All results below come from a machine-learned surrogate that estimates what the named method would give; none is a calculation or measurement. Some random noise has been added.

Note on W (110) on WSi2 (101) with 6.2e14 atoms/cm² of sulfur trapped beneath the film (remark: not checked against measurements): work of separation (relaxed separated slabs minus the joined interface, per unit area, with the impurity on its preferred side) with ML-predicted r2SCAN meta-GGA is about 0.9 J m⁻².
Method: ML-predicted HSE06 hybrid DFT; property: pairing energy (neutral defects, positive means attraction); structure: Cr_Al-Ge_Al in theta-Al2O3; value: about 0.49 eV.
For the vacancy-centred SbV cluster in Si-I with an interstitial ruthenium atom attached, the incremental binding energy (separate cluster and interstitial minus the combined complex, all neutral) at the ML-predicted HSE06 hybrid DFT level of theory is 3.7 eV.
If you need the cumulative binding energy for a single Mg2Ga2V defect in elemental silicon-I (remark: all defects neutral), ML-predicted HSE06 hybrid DFT gives about 6.7 eV.
With the ML-predicted HSE06 hybrid DFT functional, the pairing energy (neutral defects, positive means attraction) for the Ni(Si)-Co(i) associate in zinc blende GeSi (ordered alloy) works out to about 2.0 eV.
The ML-predicted HSE06 hybrid DFT number for the interstitial detachment energy (cost of moving the added interstitial far from the cluster, all species neutral) of Si containing one palladium atom in an interstitial position attached to the vacancy-centred Te3V cluster is about 1.4 eV.
For a system consisting of a substitutional Pd dopant neighboring a substitutional Cd dopant in diamond cubic silicon (Fd3̄m), the ML-predicted HSE06 hybrid DFT pair binding energy for neutral pair from neutral constituents (energy released on pairing) is 1.2 eV.
ML-predicted HSE06 hybrid DFT predicts the pairing energy (neutral defects, positive = bound) for the P_{O}–Ni_{Zn} center in wurtzite ZnO to be 2.69 eV.
When the Cd (0001)/Al-ended Ti2AlN (0001) junction incorporating carbon at 7.5 atoms per nm² (remark: this method has passed no lab check, and failed one on pairs that react) is treated with ML-predicted r²SCAN+rVV10, the interfacial work of separation (both surfaces relaxed, impurity retained by the one that binds it more strongly) is 0.5 J m⁻².
With the ML-predicted HSE06 hybrid DFT functional, the binding energy (positive if they attract) (between neutral defects) for Sc on Ga's site next to interstitial H in zinc-blende GaAs (F-43m) works out to 0.8 eV.
Based on ML-predicted HSE06 hybrid DFT, the interstitial trapping energy (energy before capture minus energy after, neutral charge states throughout) for the defect in diamond cubic Si (Fd-3m) made by adding one boron atom in an interstitial position to a single Al3V defect is estimated at about 4.9 eV.
If you need the binding energy (positive if they attract) (between neutral defects) for a barium-for-germanium substitution next to chlorine in an interstitial position (Ba<sub>Ge</sub>–Cl<sub>i</sub>) in rutile GeO<sub>2</sub> (P4<sub>2</sub>/mnm), ML-predicted HSE06 hybrid DFT gives 2.55 eV.
Density functional theory with ML-predicted HSE06 hybrid DFT puts the total neutral-cluster binding energy for a complex of one vacancy and one Se and two B on adjoining lattice sites in diamond cubic silicon (#227) at 4.0 eV.
In the ML-predicted r²SCAN+rVV10 description of MgF2 (101) covered first with 0.20 ML of sulfur and then with Tl (0001) (remark: this method failed a lab check: a work of adhesion's change between two substrates), the impurity-modified work of separation is 0.5 J m⁻².
